Compound & Theory & Remark & Result \\
\hline
amorphous HfO$_2$-TiO$_2$-ZrO$_2$-SiO$_2$ (molar ratio 48:31:12:9) & ML-r²SCAN+rVV10 & a learned potential made the glass & density 6.7 g/cm³ \\
amorphous Ga28Sb17S55 & ML-r²SCAN+rVV10 & a learned potential made the glass & density 3.9 g/cm³ \\
CaCN$_2$(01$\bar{1}$2)/CaZn$_2$As$_2$(0001) & ML-r²SCAN+rVV10 & this method failed a lab check & work of separation 0.7 J/m² \\
Ru$_3$Ca/amorphous Al$_2$O$_3$ & ML-r2SCAN meta-GGA & a learned potential made the glass; this method failed a lab check & effective work function 3.4 eV \\